Estimates for ideal, clean interfaces

formula  method  remark  result
I4/m Nb5Te4(100) on Pm-3m TiRu(111)  ML-estimated r2SCAN+rVV10  -  work of separation (WoS) 2.46 J m-2
TiSi2(111) (Fddd)/CsPbF3(100) stack  ML-estimated r2SCAN+rVV10  this method failed a lab check: work of separation  work of separation (WoS) 0.66 J m-2
SrNbO3(010)/orthorhombic SrZrO3(001) stack  ML-estimated r2SCAN+rVV10  this method failed a lab check: work of separation  work of separation (WoS) 1.5 J m-2
Pm-3m Fe4N(100) on P6/mmm VB2(10-12)  ML-estimated r2SCAN+rVV10  -  work of separation (WoS) 5.54 J m-2
cubic C(100)/KI(100) stack  ML-estimated r2SCAN+rVV10  -  work of separation (WoS) 0.6 J m-2
Sr2Si(100)/AlInN2(010) [wurtzite (10-10)] stack  ML-estimated r2SCAN+rVV10  -  work of separation (WoS) 1.75 J m-2
YAg(110)/TaN(11-20) (P-6m2) stack  ML-estimated r2SCAN+rVV10  -  work of separation (WoS) 3.77 J m-2
Fm-3m Rh(111) on F-43m BeS(100)  ML-estimated r2SCAN+rVV10  this method failed a lab check: work of separation  work of separation (WoS) 1.92 J m-2
Ga4GeO8(001)/TiPtGe(110) stack  ML-estimated r2SCAN+rVV10  -  work of separation (WoS) 2.36 J m-2
Ti2InN(0001)/SiS2(100) stack  ML-estimated r2SCAN+rVV10  this method failed a lab check: work of separation  work of separation (WoS) 2.38 J m-2
K(110)/IrO2(110) stack  ML-estimated r2SCAN+rVV10  -  work of separation (WoS) 1.79 J m-2
MgAu(110)/ScAl3(110) stack  ML-estimated r2SCAN+rVV10  -  work of separation (WoS) 1.98 J m-2
interface between La(001) and MgCO3(10−14)  ML-estimated r2SCAN+rVV10  this method failed a lab check: a work of adhesion's change between two substrates  interfacial cleavage energy 0.61 J m-2
hexagonal Co(10-10)/hexagonal La(0001) stack  ML-estimated r2SCAN+rVV10  -  work of separation (WoS) 3.47 J m-2
Cu2GeTe3(010)/FeCo(110) stack  ML-estimated r2SCAN+rVV10  -  work of separation (WoS) 1.77 J m-2
Ti3SiC2(0001)/AlNbO4(001) stack  ML-estimated r2SCAN+rVV10  this method failed a lab check: work of separation  work of separation (WoS) 2.36 J m-2